- cubic NaCl (100) on an orthorhombic SrGd2O4 (001) substrate: ML-r2SCAN+rVV10 with HSE06 band edges (remark: 4f levels left out) valence offset (film less substrate) -1.59 eV
- tetragonal BaSrTi2O6 (100) [perovskite (110)] on a tetragonal InGaAs2 (001) [zincblende (100)] substrate: ML-r2SCAN+rVV10 with HSE06 band edges valence offset (film less substrate) -3.24 eV
- cubic GaSb (110) on a cubic ZnGa2O4 (100) substrate, fit 2: ML-r2SCAN+rVV10 with HSE06 band edges valence offset (film less substrate) 3.76 eV
- cubic CsH (100) on a hexagonal CdS (11-20) substrate: ML-r2SCAN+rVV10 with HSE06 band edges valence offset (film less substrate) 0.26 eV
- rhombohedral SrCN2 (01-12) on a half-Heusler YPtSb (110) substrate: ML-r2SCAN+rVV10 with HSE06 band edges valence offset (film less substrate) -3.06 eV
- B1 KI (100) on a monoclinic Al2Ge2O7 (11-1) substrate: ML-r2SCAN+rVV10 with HSE06 band edges valence offset (film less substrate) 2.07 eV
- Fm-3m NaBr(110) on F-43m ScNiSb(110), fit 3: ML-r2SCAN+rVV10 with HSE06 band edges valence offset (film less substrate) -4.60 eV
- monoclinic HfZrO4 (10-2) [ferroelectric hafnia (210)] on a eulytine-type Bi4Ge3O12 (110) substrate: ML-r2SCAN+rVV10 with HSE06 band edges valence offset (film less substrate) -0.26 eV
- cubic Si (100) on a cubic ErAuSn (110) substrate: ML-r2SCAN+rVV10 with HSE06 band edges (remark: 4f levels left out) valence offset (film less substrate) -0.62 eV
- Pnma NaMgF3(101) on Cmcm AgCuS(010): ML-r2SCAN+rVV10 with HSE06 band edges valence offset (film less substrate) -4.21 eV
- Amm2 BaTiO3(100) on Aea2 Si2CN4(100): ML-r2SCAN+rVV10 with HSE06 band edges valence offset (film less substrate) -1.00 eV
- cubic NaBr (100) on a tetragonal BaTiO3 (210) substrate: ML-r2SCAN+rVV10 with HSE06 band edges valence offset (film less substrate) -0.40 eV